{"formula": "a-Si₁₄S₈₆", "xc": "an ML model of a learned potential", "mass per unit volume [g/cc]": 1.84}
{"formula": "largely disordered Hf3Pd on amorphous SiO2", "xc": "ML-r2SCAN", "remark": "a learned potential made the glass; this method failed a lab check", "effective work function (EWF) [eV]": 3.66}
{"formula": "AlGaAs₂ (001) covered by VN", "xc": "ML-r2SCAN", "γ_int [J m-2]": 0.76}
{"formula": "K₇In₂Ag₇Se₁₀", "sg": "Pnma, No. 62", "case": "(010) slab", "xc": "ML-r2SCAN", "surface energy σ [J m-2]": 0.32}
{"formula": "La₃TaO₇ (110)/Gd₂O₃ (110) heterojunction", "xc": "ML-r²SCAN+rVV10 with HSE06 band edges", "remark": "4f levels left out", "valence band step from Gd₂O₃ to La₃TaO₇ [eV]": 0.52}
{"formula": "SrNbO₃ (010) on top of SrTe (100)", "xc": "ML-r²SCAN+rVV10 with HSE06 band edges", "remark": "this method failed a lab check", "φBn [eV]": 0.50}
{"formula": "SrMgIn₂O₅", "sg": "C2/m, No. 12", "xc": "ML-r2SCAN", "shear modulus G [GPa]": 62}
{"formula": "a-HfO₂/largely disordered LaSr interface", "xc": "ML-r2SCAN", "remark": "a learned potential made the glass; this method failed a lab check", "effective work function (EWF) [eV]": 3.26}
{"formula": "Mn₃Ni₅Sb₄", "sg": "P4̄3m, No. 215", "xc": "ML-r2SCAN", "ΔHf [eV/atom]": -0.28}
{"formula": "amorphous Zr63Y21Al16 oxide", "xc": "ML-r²SCAN+rVV10", "remark": "a learned potential made the glass", "ΔEf [eV/atom]": -3.65}
{"formula": "Fe6AlB2", "sg": "Immm", "case": "(111) surface", "xc": "ML-r2SCAN", "E_vac − EF [eV]": 4.78}
{"formula": "a-Ga₆Ge₄₂S₅₂", "xc": "ML-r²SCAN+D3", "remark": "a learned potential made the glass", "formation energy E_f [eV/atom]": -0.24}
{"formula": "a-(BaO)₀.₅₆₁(Al₂O₃)₀.₁₇(ZrO₂)₀.₂₆₉", "xc": "ML-r²SCAN+rVV10", "remark": "a learned potential made the glass", "density (d) [g/cc]": 4.82}
{"formula": "fcc Mg", "case": "(111) slab", "xc": "ML-r2SCAN", "E_vac − EF [eV]": 3.84}
{"formula": "MgSiAsN", "sg": "Cc", "case": "Mg and Si on each other's sites, charge: 0", "xc": "ML-r2SCAN", "formation energy of a pair of neighbouring anti-site defects [eV]": 2.25}
{"formula": "GeIn₄As₄Se", "sg": "R3m, No. 160", "case": "O_As center", "xc": "ML-r²SCAN+rVV10 with HSE06 band edges", "remark": "further charges may be stable", "transition level ε(+1/0) measured from the VBM [eV]": 0.35}
{"formula": "Mn₂Co₂Al₇", "sg": "C2/m, No. 12", "case": "(110) slab", "xc": "ML-r2SCAN", "adsorption energy E_ads of H at the r2SCAN level [eV]": -0.49}
{"formula": "NdGdO3", "sg": "Pnma", "case": "(100) surface, from the bulk band edges", "xc": "ML-HSE06", "remark": "4f levels left out", "ionization potential [eV]": 6.37}
{"formula": "Al₃AsTe₃", "sg": "C222₁, No. 20", "case": "(011) slab", "xc": "ML-r²SCAN+rVV10", "surface energy σ [J m-2]": 0.59}
{"formula": "Si₁₋ₓGeₓ (x = 0.28125)/ZnₓMg₁₋ₓS (x = 0.25) heterojunction, strained to Ge (001)", "xc": "ML-HSE06 + spin-orbit coupling", "remark": "this method failed a lab check", "conduction band step from Si₀.₇₁₈₇₅Ge₀.₂₈₁₂₅ to Zn₀.₂₅Mg₀.₇₅S [eV]": 0.64}
{"formula": "a-(SiO₂)₀.₅₀₇(La₂O₃)₀.₂₁₂(Ta₂O₅)₀.₁₅₈(TiO₂)₀.₁₂₃", "xc": "ML-r2SCAN", "remark": "a learned potential made the glass", "formation energy E_f [eV/atom]": -3.22}
{"formula": "amorphous Hf34Al27Si27Zr12 oxynitride with 50% N", "xc": "ML-r²SCAN+rVV10", "remark": "a learned potential made the glass", "density (d) [g/cc]": 6.04}
{"formula": "Cs₃Al₃CdSn₄O₁₅", "sg": "P2₁, No. 4", "xc": "ML-r2SCAN", "high-frequency dielectric constant ε∞": 3.03}
{"formula": "Ge₂TeS₆", "sg": "C2, No. 5", "case": "temperature: 300", "xc": "ML-r2SCAN", "r2SCAN-BTE orientationally averaged lattice thermal conductivity at 300 K in the isotopically pure limit [W/mK]": 1.89}